Machine-learning estimates, not calculations

| formula | space group | case | method | result |
|---|---|---|---|---|
| alpha-quartz silicon dioxide | - | C atom occupying a Si lattice site next to a Se atom occupying an O lattice site | ML-estimated DFT-HSE06 | E_bind for C(Si)²⁻ + Se(O)⁰ -> (C(Si)–Se(O))²⁻ (> 0 is attractive) 2.1 eV |
| ferroelectric orthorhombic hafnium dioxide | - | Lu atom occupying a Hf lattice site next to the Cu interstitial | ML-DFT-HSE06 | E_bind for Fermi energy at the conduction band edge (> 0 is attractive) -0.02 eV |
| hafnon (hafnium orthosilicate) | - | Mo atom occupying a Si lattice site next to the H interstitial | surrogate DFT-HSE06 | E_bind for neutral pair from neutral constituents (> 0 is attractive) 2.49 eV |
| CaF2 | Fm-3m | Zr on Ca's site next to interstitial Na | surrogate DFT-HSE06 | E_bind for Zr(Ca)⁰ + Naᵢ⁰ -> (Zr(Ca)–Naᵢ)⁰ (> 0 is attractive) 0.88 eV |
| wurtzite beryllia | P6₃mc | Ag atom occupying a Be lattice site next to a B atom occupying a Be lattice site | ML-DFT-HSE06 | E_bind for Ag(Be)⁻ + B(Be)⁴⁻ -> (Ag(Be)–B(Be))⁵⁻ (> 0 is attractive) -1.36 eV |
| 4H-carborundum | - | Fe atom occupying a Si lattice site next to a Ti atom occupying a C lattice site | estimated DFT-HSE06 | E_bind for Fermi energy at the valence band edge (> 0 is attractive) 1.26 eV |
| bixbyite In2O3 | Ia-3 | Y on In's site next to interstitial H | ML-DFT-HSE06 | E_bind for Y(In)⁰ + Hᵢ⁺ -> (Y(In)–Hᵢ)⁺ (> 0 is attractive) 0.1 eV |
| 3C-gallium(III) phosphide | - | Hf atom occupying a Ga lattice site next to a N atom occupying a P lattice site | estimated DFT-HSE06 | E_bind for Fermi energy at mid-gap (> 0 is attractive) 0.23 eV |
| A-type lanthanum(III) oxide | - | As atom occupying an O lattice site next to a Hf atom occupying a La lattice site | ML-estimated DFT-HSE06 | E_bind for neutral pair from neutral constituents (> 0 is attractive) 3.13 eV |
| diamond-cubic germanium | - | Ag substitutional next to a Bi substitutional | surrogate DFT-HSE06 | E_bind for neutral pair from neutral constituents (> 0 is attractive) 1.17 eV |
| α-Al2O3 | R-3c | Hf on Al's site next to interstitial Mn | ML-DFT-HSE06 | E_bind for neutral pair from neutral constituents (> 0 is attractive) 1.4 eV |
| beta-trisilicon tetranitride | - | Ge atom occupying a Si lattice site next to an In atom occupying a Si lattice site | ML-predicted DFT-HSE06 | E_bind for Ge(Si)²⁻ + In(Si)⁻ -> (Ge(Si)–In(Si))³⁻ (> 0 is attractive) -0.72 eV |
| sinoite (disilicon dinitride oxide) | - | Be atom occupying a Si lattice site next to a W atom occupying a Si lattice site | surrogate DFT-HSE06 | E_bind for Fermi energy at the conduction band edge (> 0 is attractive) -1.63 eV |
| m-zirconium oxide | - | F atom occupying an O lattice site next to a P atom occupying a Zr lattice site | ML-DFT-HSE06 | E_bind for F(O)⁺ + P(Zr)⁺ -> (F(O)–P(Zr))²⁺ (> 0 is attractive) 0.26 eV |
| diamond cubic Si | Fd-3m | O on Si's site next to interstitial Mn | ML-predicted DFT-HSE06 | E_bind for O(Si)⁰ + Mnᵢ⁰ -> (O(Si)–Mnᵢ)⁰ (> 0 is attractive) 2.15 eV |
| InGaZnO4 | P2/m | Ti on Ga's site next to interstitial Fe, an ordered alloy | ML-estimated DFT-HSE06 | E_bind for Ti(Ga)⁺ + Feᵢ²⁺ -> (Ti(Ga)–Feᵢ)³⁺ (> 0 is attractive) -0.63 eV |
| beta-Ga2O3 | C2/m | Te on O's site next to Zn on Ga's site | surrogate DFT-HSE06 | E_bind for Te(O)⁴⁺ + Zn(Ga)⁺ -> (Te(O)–Zn(Ga))⁵⁺ (> 0 is attractive) 2.79 eV |
| HfZrO4 | Pc | Mn on Zr's site next to interstitial O, an ordered alloy | estimated DFT-HSE06 | E_bind for Mn(Zr)⁻ + Oᵢ²⁻ -> (Mn(Zr)–Oᵢ)³⁻ (> 0 is attractive) 0.23 eV |
| zincite (zinc(II) oxide) | - | O vacancy next to the C interstitial | surrogate DFT-HSE06 | E_bind for V(O)²⁺ + Cᵢ⁰ -> (V(O)–Cᵢ)²⁺ (> 0 is attractive) 1.39 eV |
| rutile titania | P4₂/mnm | Ga atom occupying an O lattice site next to a S atom occupying an O lattice site | ML-DFT-HSE06 | E_bind for Ga(O)⁰ + S(O)⁰ -> (Ga(O)–S(O))⁰ (> 0 is attractive) 0.57 eV |
| zinc-blende SiGe | F-43m | vanadium (V, which isn't a vacancy) on Ge's site next to W on Si's site, an ordered alloy | ML-DFT-HSE06 | E_bind for Fermi energy at the valence band edge (> 0 is attractive) 0.1 eV |
| zinc-blende gallium(III) arsenide | F4̄3m | Ta atom occupying a Ga lattice site next to the Fe interstitial | ML-DFT-HSE06 | E_bind for Fermi energy at the conduction band edge (> 0 is attractive) 0.36 eV |
| cubic cadmium(II) telluride | - | Na atom occupying a Cd lattice site next to a Se atom occupying a Te lattice site | estimated DFT-HSE06 | E_bind for Fermi energy at mid-gap (> 0 is attractive) 0.29 eV |
| rhombohedral lanthanum aluminum oxide | R3̄c | Ga atom occupying a La lattice site next to an In atom occupying a La lattice site | ML-predicted DFT-HSE06 | E_bind for Ga(La)²⁻ + In(La)⁰ -> (Ga(La)–In(La))²⁻ (> 0 is attractive) 0.16 eV |